Properties predicted by machine learning (not calculations):

With ML-r2SCAN meta-GGA, we obtain for Fe5AlMn3YSb (#123) a colour CIELAB (L*) of 77.7.